CsTa₂O₅F in I4̄m2; ML-PBEsol+U; static εr: 36.3